A fitted model's guesses for real and hypothetical materials:

- C12H10Cl2 (Fddd, #70): ML-r2SCAN+rVV10 CBM effective mass 2.8 m0
- film of Pt3Sn (111) on B2O3 (01−11) (trigonal boria structure): ML-r2SCAN+rVV10 with HSE06 band edges n-SBH 3.78 eV